Estimated by a model fitted to DFT

When C2/c ZrMo2O8(20-1) with a Pnma Co2Si(100) overlayer is calculated with ML-predicted r2SCAN+rVV10 (remark: this method failed a lab check: work of separation), the work of separation is 1.87 J/m². We ran ML-predicted r2SCAN+rVV10 on I4/mmm Sr2ZnN2(110) on P-6m2 InSe(0001) and found that its work of separation is 0.37 J/m². We ran ML-predicted r2SCAN+rVV10 on Pt(111) on top of Sr-terminated SrMoO3(001) (remark: this method has passed no lab check, and failed one on pairs that react) and found that its work of separation is 1.99 J/m². When Y(0001) on top of ZrO2-terminated BaZrO3(001) is calculated with ML-predicted r2SCAN+rVV10 (remark: this method failed a lab check: a work of adhesion's change between two substrates), the work of separation is 1.66 J/m². When P3_221 SiO2(01-11) with a P-3m1 CaMg2Bi2(0001) overlayer is calculated with ML-predicted r2SCAN+rVV10, the work of separation is 1.63 J/m². When Fm-3m NiO(100) with a Cmce KO(010) overlayer is calculated with ML-predicted r2SCAN+rVV10, the work of separation is 0.57 J/m². We ran ML-predicted r2SCAN+rVV10 on Im-3m W(110) on P2/c Lu2WO6(001) (remark: this method failed a lab check: work of separation) and found that its work of separation is 2.54 J/m². When F-43m CuI(110) with an I4/mcm RbN3(001) overlayer is calculated with ML-predicted r2SCAN+rVV10, the work of separation is 0.46 J/m². When Ibam Ba2ZnSb2(010) with a Fm-3m NbN(100) overlayer is calculated with ML-predicted r2SCAN+rVV10 (remark: this method failed a lab check: work of separation), the work of separation is 0.94 J/m². We ran ML-predicted r2SCAN+rVV10 on P6/mmm BaAg5(10-10) with a P4/mbm Hf3Si2(100) overlayer and found that its work of separation is 2.63 J/m². When P6_3/mmc BN(0001) with a P6_3/mmc BaAgSb(10-12) overlayer is calculated with ML-predicted r2SCAN+rVV10, the work of separation is 0.31 J/m². We ran ML-predicted r2SCAN+rVV10 on Cmcm ScGe2(010) with an I4_1/amd Sn(101) overlayer and found that its work of separation is 1.61 J/m². When P6_3/mmc YSF(0001) with a Pm-3m RuAl(110) overlayer is calculated with ML-predicted r2SCAN+rVV10 (remark: this method failed a lab check: work of separation), the work of separation is 0.64 J/m². We ran ML-predicted r2SCAN+rVV10 on Fm-3m Cu(111) with a R32 Ni3S2(10-11) overlayer and found that its work of separation is 1.95 J/m². We ran ML-predicted r2SCAN+rVV10 on F-43m NiMnSb(110) with a Pnma NiGe(001) overlayer and found that its work of separation is 2.19 J/m². We ran ML-predicted r2SCAN+rVV10 on Al(001) on top of LaOCl(001) (remark: this method failed a lab check: a work of adhesion's change between two substrates) and found that its work of separation is 0.29 J/m². We ran ML-predicted r2SCAN+rVV10 on P6_3/mmc Nb2GaC(0001) with a Cmcm NiB(010) overlayer and found that its work of separation is 4.48 J/m². We ran ML-predicted r2SCAN+rVV10 on Cmc2_1 Ag2GeS3(010) with a Cmcm Zr3AlN(001) overlayer (remark: this method failed a lab check: work of separation) and found that its work of separation is 2.82 J/m². When Fm-3m NaI(100) with a Pm-3m Ti3AlN(110) overlayer is calculated with ML-predicted r2SCAN+rVV10 (remark: this method failed a lab check: work of separation), the work of separation is 0.66 J/m². We ran ML-predicted r2SCAN+rVV10 on Mg(0001) on top of VC(001) (remark: this method has passed no lab check, and failed one on pairs that react) and found that its work of separation is 1.88 J/m². We ran ML-predicted r2SCAN+rVV10 on P42/mnm RuO2(110) on P4/nmm NdOCl(001) (remark: this method failed a lab check: work of separation) and found that its work of separation is 0.79 J/m². When P-3m1 Ni2In3(10-10) on P-3m1 Er2O2Se(0001) is calculated with ML-predicted r2SCAN+rVV10 (remark: this method failed a lab check: work of separation), the work of separation is 0.96 J/m². We ran ML-predicted r2SCAN+rVV10 on R-3m Bi(0001) with a P-3m1 Ta2C(0001) overlayer and found that its work of separation is 1.58 J/m². We ran ML-predicted r2SCAN+rVV10 on La(111) on top of Si-terminated Mo3Si(110) (remark: this method has passed no lab check, and failed one on pairs that react) and found that its work of separation is 2.88 J/m². When Pmmn Cu3Al(001) with a C2/m TaTe2(20-1) overlayer is calculated with ML-predicted r2SCAN+rVV10, the work of separation is 0.94 J/m². We ran ML-predicted r2SCAN+rVV10 on Fm-3m NaCl(100) with an Im-3m Ra(100) overlayer (remark: this method failed a lab check: work of separation) and found that its work of separation is 0.19 J/m². When P6_3/mmc Sr(0001) with an Im-3m Cs(110) overlayer is calculated with ML-predicted r2SCAN+rVV10, the work of separation is 0.36 J/m². We ran ML-predicted r2SCAN+rVV10 on Cmcm TiSi2(010) with a Cmc2_1 WP2(010) overlayer and found that its work of separation is 2.34 J/m². We ran ML-predicted r2SCAN+rVV10 on P4_12_12 SiO2(001) with a P-31m CdAs2O6(10-12) overlayer and found that its work of separation is 2.36 J/m². When P2_13 RuGe(100) with a R3m InSe(0001) overlayer is calculated with ML-predicted r2SCAN+rVV10, the work of separation is 0.77 J/m². We ran ML-predicted r2SCAN+rVV10 on P6_3/mmc Mg(10-10) with an I4/mcm TiSb2(101) overlayer and found that its work of separation is 1.37 J/m². We ran ML-predicted r2SCAN+rVV10 on Pnma SrCaGe(001) with a P4_12_12 SiO2(101) overlayer and found that its work of separation is 2.88 J/m².